Estimates, from a fitted model

Columns: ML-estimated average volume per atom [Å³]; ML-estimated enthalpy of formation from the elements [eV atom⁻¹]
W2Zn2Ac2O11: 13.18 -2.68
Zr0.08Pr2NaPu0.92O6: 14.44 -3.31
SrU0.02Cr0.98P2O8: 12.38 -2.70
K2ThF6: 15.72 -3.86
W3ThK2O12 (#62): 14.36 -2.62
Li5PO4U: 11.58 -2.41
GaNi2U: 15.57 -0.39
LiC5OU6H5: 12.62 -0.72
Rb2U3Ir2O14: 15.54 -2.51
U2Fe2H14C6N4O7: 10.96 -0.90
Th0.9Hf0.1Cl4: 27.3 -2.41
Li10U6O17: 11.67 -3.04
U2Cr2S9: 20.2 -1.21
Th8Si15Ru18Au4: 16.92 -0.79
ThF4S12: 23.0 -0.93
Th3Co29Si4B10: 10.79 -0.38
Ce0.1Th0.9O2: 14.60 -4.13
FeAu2U: 17.93 -0.22
Au5FKO11U: 14.64 -1.06
Na2UGeO6: 13.95 -2.60
Th3P3.92As0.08: 23.1 -1.58
UAs2Se7 (#70): 27.4 -0.48
URbP2O8: 15.60 -2.86
NpH5SrNF5 (#15): 11.00 -2.26
Os3USi2: 15.49 -0.49
Pu4RuMg: 23.1 -0.19